Machine-learning estimates, not calculations

[surrogate r²SCAN+rVV10] Pt(001) on N-ended Ti3AlN(001) (antiperovskite structure) (remark: this method has passed no lab check, and failed one on pairs that react): work of separation = 4.8 J/m²
[surrogate r²SCAN+rVV10] P63/mmc Nd(0001) on an I4/mcm CuAl2(110) substrate: work of separation = 2.6 J/m²
[surrogate r²SCAN+rVV10] CuZn(110) deposited on C-terminated tungsten carbide-type WC(0001) (remark: this method has passed no lab check, and failed one on pairs that react): work of separation = 4 J/m²
[surrogate r²SCAN+rVV10] P-3m1 Hf2N2S(0001) on a P4/nmm BaZrN2(001) substrate: work of separation = 0.8 J/m²
[surrogate r²SCAN+rVV10] Fm-3m PtIn2(111) on Pm-3m FeRh(100): work of separation = 2.6 J/m²
[surrogate r²SCAN+rVV10] Tl(0001) deposited on MnP-type NiGe(210) (remark: this method has passed no lab check, and failed one on pairs that react): work of separation = 1.4 J/m²
[surrogate r²SCAN+rVV10] P-6m2 WN(0001) on a Cmcm Ta3N5(001) substrate (remark: this method failed a lab check: work of separation): work of separation = 4 J/m²
[surrogate r²SCAN+rVV10] Fd-3m YNi2(100) on a P42/mnm TaO2(100) substrate: work of separation = 2.5 J/m²
[surrogate r²SCAN+rVV10] Fm-3m Ni(111) on a P-6m2 WC(10-11) substrate: work of separation = 4.5 J/m²
[surrogate r²SCAN+rVV10] Fddd TiSi2(111) on a Fm-3m ErSb(100) substrate: work of separation = 1.2 J/m²
[surrogate r²SCAN+rVV10] Fm-3m Co2FeAl(110) on a R32 Ni3Se2(10-11) substrate: work of separation = 2.1 J/m²
[surrogate r²SCAN+rVV10] Im-3m Nb(111) on a R-3c GaF3(0001) substrate (remark: this method failed a lab check: work of separation): work of separation = 3 J/m²
[surrogate r²SCAN+rVV10] I41/a SrZnF4(101) on a P4/nmm TmOI(001) substrate: work of separation = 0.3 J/m²
[surrogate r²SCAN+rVV10] Pm-3m Ti3AlN(100) on a Fd-3m SrPd2(111) substrate: work of separation = 2.1 J/m²
[surrogate r²SCAN+rVV10] Pm-3m HoHg(110) on P6/mmm TaB2(10-12): work of separation = 3.1 J/m²
[surrogate r²SCAN+rVV10] I4/mmm TiAl3(101) on Pm-3m TmMg(110): work of separation = 2.6 J/m²
[surrogate r²SCAN+rVV10] Fm-3m Co(100) on Pna21 ZnCl2(010) (remark: this method failed a lab check: work of separation): work of separation = 1 J/m²
[surrogate r²SCAN+rVV10] Re(0001) deposited on shcherbinaite-type V2O5(001) (remark: this method failed a lab check: a work of adhesion's change between two substrates): work of separation = 1.5 J/m²
[surrogate r²SCAN+rVV10] Ni(111) deposited on MnP-type PdSi(011) (remark: this method has passed no lab check, and failed one on pairs that react): work of separation = 3.6 J/m²
[surrogate r²SCAN+rVV10] P-3m1 PtSe2(0001) on a R-3m SrSn2As2(0001) substrate: work of separation = 0.4 J/m²
[surrogate r²SCAN+rVV10] P-3m1 Ce2N2Se(01-11) on a R-3m TlBiS2(10-11) substrate: work of separation = 0.7 J/m²
[surrogate r²SCAN+rVV10] R3m InSe(0001) on a Fm-3m K2PtCl6(111) substrate: work of separation = 0.2 J/m²
[surrogate r²SCAN+rVV10] Fd-3m ScNi2(100) on a Pm-3m NiAl(110) substrate: work of separation = 3.6 J/m²
[surrogate r²SCAN+rVV10] Fm-3m LiBr(110) on an Immm Sr2PdO3(001) substrate: work of separation = 0.6 J/m²